formula & space group & case & method & remark & result \\
\hline
a-Y₂O₃-TiO₂-La₂O₃ (molar ratio 59:29.1:12) & - & - & ML-r²SCAN+rVV10 & a learned potential made the glass & elastic modulus (E) 109 GPa \\
samarium gallium garnet (Sm₃Ga₅O₁₂) & - & interchange of one Ga atom and one Sm atom, charge: 0 & ML-r²SCAN & - & defect formation energy E_form of a closely spaced antisite pair 3.06 eV \\
monoclinic YPtSi₃ & P2/m, No. 10 & - & ML-r²SCAN & - & enthalpy of formation -0.81 eV atom⁻¹ \\
orthorhombic CaSiN₂ & Pna2₁, No. 33 & - & ML-HSE & - & enthalpy of formation -1.33 eV atom⁻¹ \\